# Values estimated by a neural network

ML-r²SCAN+rVV10 with HSE06 band edges run on cubic silicon(111) with an orthorhombic germanium selenide (100) overlayer, coincidence cell 2 finished: valence-band edge of GeSe above that of Si = -0.24 eV